Surrogate-model predictions

## I4/mcm Ir3Si(001) on Fd-3m Si(100)
ML-predicted r2SCAN+rVV10 results
remark: this method failed a lab check: work of separation
interface separation energy: 5.05 J/m²

## ScSi (111) (Cmcm)/BaSb₂O₆ (10-12) (P-31m) interface
ML-predicted r2SCAN+rVV10 results
remark: this method failed a lab check: work of separation
interface separation energy: 2.25 J/m²

## Ta₂Te₃ (20-1) (C2/m)/Ba₂OTe (001) (P4/nmm) interface
ML-predicted r2SCAN+rVV10 results
remark: this method failed a lab check: work of separation
interface separation energy: 0.36 J/m²

## CaI₂ (0001) (P-3m1)/La₂O₃ (0001) (P-3m1) interface
ML-predicted r2SCAN+rVV10 results
interface separation energy: 0.23 J/m²

## SrZrO₃ (110) (Pm-3m)/BaSnO₃ (110) (Pm-3m) interface
ML-predicted r2SCAN+rVV10 results
interface separation energy: 3.22 J/m²

## Pm-3m CuAu3(110) on P213 RuSi(100)
ML-predicted r2SCAN+rVV10 results
remark: this method failed a lab check: work of separation
interface separation energy: 2.84 J/m²

## IrSb₃ (110) (Im-3)/SrAl₄O₇ (001) (C2/c) interface
ML-predicted r2SCAN+rVV10 results
interface separation energy: 1.3 J/m²

## Ag (100) (Fm-3m)/Rh₂P (110) (Fm-3m) interface
ML-predicted r2SCAN+rVV10 results
interface separation energy: 2.42 J/m²

## Mo₃Al₂C (100) (P4₁32)/TaC (100) (Fm-3m) interface
ML-predicted r2SCAN+rVV10 results
interface separation energy: 3.51 J/m²

## TiO₂ (112) (I4₁/amd)/NaTmS₂ (10-14) (R-3m) interface
ML-predicted r2SCAN+rVV10 results
interface separation energy: 0.86 J/m²

## P4/nmm InBi(001) on Fm-3m Co(100)
ML-predicted r2SCAN+rVV10 results
interface separation energy: 1.74 J/m²

## BaTiO₃ (11-20) (R3m)/Ba₂ZrO₄ (001) (I4/mmm) interface
ML-predicted r2SCAN+rVV10 results
interface separation energy: 0.63 J/m²

## BaTiO₃ (110) (P4mm)/TlI (111) (Cmcm) interface
ML-predicted r2SCAN+rVV10 results
interface separation energy: 0.47 J/m²

## BaNb₄O₆ (001) (P4/mmm)/BaS (100) (Fm-3m) interface
ML-predicted r2SCAN+rVV10 results
remark: this method failed a lab check: work of separation
interface separation energy: 0.67 J/m²

## SmRh (111) (Pm-3m)/KCl (110) (Fm-3m) interface
ML-predicted r2SCAN+rVV10 results
remark: this method failed a lab check: work of separation
interface separation energy: 0.67 J/m²

## CaAg (001) (Cmcm)/Ga (100) (Cmce) interface
ML-predicted r2SCAN+rVV10 results
interface separation energy: 1.78 J/m²

## Ni (110) (Fm-3m)/TmTl (111) (Pm-3m) interface
ML-predicted r2SCAN+rVV10 results
interface separation energy: 3.31 J/m²

## MnGa (001) (P4/mmm)/HoTl (100) (Pm-3m) interface
ML-predicted r2SCAN+rVV10 results
interface separation energy: 2.87 J/m²

## YbIn (111) (Pm-3m)/As (0001) (R-3m) interface
ML-predicted r2SCAN+rVV10 results
interface separation energy: 1.08 J/m²

## R3m NiS(02-21) on Fm-3m Ac(111)
ML-predicted r2SCAN+rVV10 results
interface separation energy: 3.05 J/m²

## Ca (100) (Fm-3m)/Mo₂N (001) (I4₁/amd) interface
ML-predicted r2SCAN+rVV10 results
interface separation energy: 1.86 J/m²

## Rh(001) on TiO2(100) (rutile structure)
ML-predicted r2SCAN+rVV10 results
remark: this method failed a lab check: a work of adhesion's change between two substrates
work of interfacial separation per unit area: 1.26 J/m²

## Pd₁₃Te₃ (100) (Fd-3m)/PbClF (001) (P4/nmm) interface
ML-predicted r2SCAN+rVV10 results
remark: this method failed a lab check: work of separation
interface separation energy: 0.8 J/m²

## Hf (0001) bonded to molybdenum disilicide-structured MoSi₂ (110)
ML-predicted r2SCAN+rVV10 results
remark: this method has passed no lab check, and failed one on pairs that react
work of interfacial separation per unit area: 4.34 J/m²

## Bi₂Ir₂O₇ (110) (Fd-3m)/TiSi (110) (Pnma) interface
ML-predicted r2SCAN+rVV10 results
interface separation energy: 3.71 J/m²

## Hf₂Te (001) (C2/m)/MnGa (001) (P4/mmm) interface
ML-predicted r2SCAN+rVV10 results
interface separation energy: 2.03 J/m²

## SrCuAs (0001) (P6₃/mmc)/CaAgAs (0001) (P-62m) interface
ML-predicted r2SCAN+rVV10 results
interface separation energy: 1.86 J/m²

## YAg (100) (Pm-3m)/ZnSb (100) (Pbca) interface
ML-predicted r2SCAN+rVV10 results
remark: this method failed a lab check: work of separation
interface separation energy: 2.24 J/m²

## NbP (101) (I4₁md)/AuSn (0001) (P6₃/mmc) interface
ML-predicted r2SCAN+rVV10 results
interface separation energy: 2.31 J/m²

## Ti₂C (100) (Fd-3m)/Au (110) (Fm-3m) interface
ML-predicted r2SCAN+rVV10 results
interface separation energy: 3.08 J/m²

## La(111) on Ti-ended Ti2SnC(0001) (211 MAX structure)
ML-predicted r2SCAN+rVV10 results
remark: this method has passed no lab check, and failed one on pairs that react
work of interfacial separation per unit area: 2.68 J/m²

## YIr₂ (100) (Fd-3m)/Pb (100) (Fm-3m) interface
ML-predicted r2SCAN+rVV10 results
interface separation energy: 2.19 J/m²